Machine-learning estimates, not calculations

alpha-SnO (No. 129), Hf$_\text{Sn}$-Al$_\text{Sn}$ | surrogate HSE06 | complex binding energy for (Al$_\text{Sn}$–Hf$_\text{Sn}$)$^{0}$ from Al$_\text{Sn}^{0}$ + Hf$_\text{Sn}^{0}$ (isolated defects minus complex) 0.04 eV